Estimates, from a fitted model

For each compound: ML-estimated band gap [electron volts]; ML-estimated melting point T_m [K]
KSnS3 is 2.17 895
DyF4K is 10.50 1267
Ag5.98Li0.02PS5Br is 2.04 939
O6Se2Si is 5.75 866
Cl7LiS is 2.98 303
FeSn4P4 is 0.52 984
Se8W2Zr is 1.01 1130
Li0.92Tl0.08TaO3 is 4.22 1720
O4Tb4Te4Ti is 0.15 1774
Rb2Er4Cu4S9 is 2.08 1475
K2MgSe8Sn3 is 1.89 881
Ag0.01Cu0.99HgSeBr is 1.72 828
GaSb0.96N0.04 is 0.56 933
CCrO2 is 2.24 1733
B0.95O0.05 (R-3m) is 1.97 2260
EuYCuSe2.55O0.45 is 1.72 1492
NaIn2CuSe4 is 1.31 1090
Sr0.02Ba0.98MnGe2O6 is 3.19 1480
Ce1.8Pr0.2TeO2 is 2.09 2264
KSrTaS4 is 2.80 1231
BrHo21O34Rb6 is 5.30 2321
Te0.9S0.1 is 0.54 647
F5PTa is 3.53 505
Cs1.92Rb0.08NaFeCl6 is 2.27 802